Neural-network predictions for real and hypothetical materials (not calculations):

Q: What does ML-r2SCAN+rVV10 give for Ca3Rh2Ti4 in C2/m?
A: The states at Fermi level with spin-orbit coupling is 0.77 per eV per atom.

Q: What does ML-r2SCAN+U shifted to the HSE06 gap give for the zinc platinum oxide ZnPtO$_3$ in R$\bar{3}$, #148?
A: The estimated onset above band gap is 0.212 eV.

Task: estimate the ML-r2SCAN result for CaLaCuSe$_2$S in Cmcm, #63.
Answer: distance to the next valence band 0.002 eV

Q: What does ML-r2SCAN with HSE06's shift give for amorphous In59P22Al19 oxide (remark: a learned potential made the glass; this method failed a lab check)?
A: The refractive index at 633 nm is 1.863.

Q: What does ML-r2SCAN give for intermetallic BaNiZnAl$_2$ in P6$_3$/mcm, #193?
A: The lowest plasma frequency is 3.00 eV.

Task: estimate the ML-r2SCAN+rVV10 and r2SCAN result for AlGeAsSe in P3m1.
Answer: size of hydrostatic d 2.29 pC/N

Q: What does ML-r2SCAN and r2SCAN+rVV10 give for K$_2$Rb$_3$Ca$_5$Ag$_5$Cl$_{20}$ in P2$_1$/m, #11?
A: The birefringence is 0.022.

Q: What does ML-DD-r2SCANH with spin-orbit coupling give for the erbium rhodium oxide ErRhO$_3$ in Pnma, #62 (remark: 4f levels left out)?
A: The excess of the least direct gap over the band gap by DD-r2SCANH is 0.002 eV.

Task: estimate the ML-r2SCAN with HSE06 band edges result for an oxygen self-interstitial in Ac$_2$Si$_2$O$_7$ in C2/c, #15 (growth conditions giving the lowest defect formation energy) (remark: further charges may be stable).
Answer: formation energy with Fermi level at valence band top (charge +2) 1.12 eV

Task: estimate the ML-r2SCAN+rVV10 with HSE06 band edges result for F$\bar{4}$3m AgI (111)B covered by Pm$\bar{3}$m SrZrO$_3$ (110).
Answer: conduction offset (film less substrate) 1.29 eV

Task: estimate the ML-r2SCAN result for intermetallic V$_4$Cu$_3$Hg$_2$ in P$\bar{3}$1m, #162.
Answer: net moment 0.000 μB per atom

Task: estimate the ML-r2SCAN result for intermetallic Sr$_2$CaAu$_2$ in P4/mbm, #127.
Answer: resistivity times mean free path along best axis 21.7 ×10⁻¹⁶ Ω m²

Q: What does ML-HSE06+SOC give for the junction between GaP$_{0.1875}$Sb$_{0.8125}$ and AlSb, coherently strained to (001)-oriented InAs?
A: The estimated first layer's gap is 0.503 eV.

Q: What does ML-r2SCAN+rVV10 with HSE06 band edges give for C on Sb's site in Sb2S3 in C2/m (in the growth that favours it most) (remark: further charges may be stable)?
A: The formation energy with Fermi level at valence band top (charge -1) is 3.14 eV.

Task: estimate the ML-r2SCAN result for the gold vanadium oxide AuVO$_4$ in I$\bar{4}$, #82.
Answer: hole mass (in the ab plane) 2.84 m_e

Task: estimate the ML-r2SCAN+rVV10 result for Ba$_3$Sr$_3$ZnCo$_2$O$_3$ in P3m1, #156.
Answer: unscreened plasma energy of free electrons 1.51 eV

Task: estimate the ML-r2SCAN result for NiRhIn4 in I4/mcm.
Answer: reflectance (dip in reflectance) 45.2 %

Q: What does ML-r2SCAN give for the yttrium indium germanide Y$_2$In$_3$Ge$_2$ in C2/m, #12?
A: The mean sound speed is 2.69 km/s.

Task: estimate the ML-r2SCAN+rVV10 result for RbYZnCl6 in P-31c.
Answer: electron mass (in the ab plane) 1.07 m_e

Task: estimate the ML-r2SCAN result for Ni2Pd3Sb in C2/m.
Answer: cohesive energy with spin-orbit coupling 4.17 eV/atom

Task: estimate the ML-r2SCAN+rVV10 result for the lutetium bismuth sulfide LuBiS$_3$ in R3m, #160.
Answer: electron mass (in the ab plane) 0.48 m_e

Q: What does ML-r2SCAN give for intermetallic CuV$_3$Sc$_9$ in C2/c, #15?
A: The magnetisation is 0.021 T.

Q: What does ML-r2SCAN give for the neutral barium vacancy in barium aluminum oxide BaAl$_4$O$_7$ in Pnma, #62 (Ba-rich)?
A: The unrelaxed formation energy is 11.9 eV.

Q: What does ML-r2SCAN give for the magnesium iridium palladium arsenide Mg$_2$IrPd$_2$As$_5$ in P4/mbm, #127?
A: The interband ε2 (0.5 eV) is 47.